Predictions of a model fitted to DFT:

ML-r2SCAN meta-GGA run on SrPdSbO6 (space group P312) finished: B = 93 GPa
ML-r2SCAN meta-GGA run on hexagonal La4C2BiSb (space group P-6m2) finished: B = 63 GPa
ML-r2SCAN meta-GGA run on Hf2PdAl2B2 (space group Cmmm) finished: B = 170 GPa
ML-r2SCAN meta-GGA run on tetragonal Cu5Ag24Rh16 (space group I4/mmm) finished: B = 148 GPa
ML-r2SCAN meta-GGA run on tetragonal HfCo4B2 (space group P4_2/mnm) finished: B = 236 GPa
ML-r2SCAN meta-GGA run on tetragonal Ta8V4Fe5Si3 (space group P4/mmm) finished: B = 200 GPa
ML-r2SCAN meta-GGA run on monoclinic Ba5Mn4 (space group C2/m) finished: B = 14 GPa
ML-r2SCAN+rVV10 run on rhombohedral NaYSSe (space group R3m) finished: B = 49 GPa
ML-r2SCAN meta-GGA run on monoclinic Gd3Si2Se8F (space group C2/c) finished: B = 53 GPa
ML-r2SCAN meta-GGA run on tetragonal Gd2Al2In (space group P4/mbm) finished: B = 66 GPa
ML-r2SCAN+rVV10 run on orthorhombic InGaBi8 (space group Cmmm) finished: B = 47 GPa
ML-r2SCAN meta-GGA run on trigonal Ba3CaGe2O6 (space group P-3m1) finished: B = 72 GPa
ML-r2SCAN meta-GGA run on orthorhombic LiCa3P2H (space group Pnma) finished: B = 50 GPa
ML-r2SCAN+rVV10 run on monoclinic ZrTaTe4 (space group C2/m) finished: B = 30 GPa
ML-r2SCAN meta-GGA run on CoN (space group Pnma) finished: B = 229 GPa
ML-r2SCAN meta-GGA run on orthorhombic Ti3TaMn4 (space group Pmmm) finished: B = 126 GPa